Approximate values from a learned model (not first-principles results)

With ML-r²SCAN, we obtain for MnTa/a-SiO2 (remark: a learned potential made the glass) a unrelaxed work of separation of 2.2 J/m².
With ML-r²SCAN, we obtain for NiMo on amorphous HfO2 (remark: a learned potential made the glass) a unrelaxed work of separation of 2.4 J/m².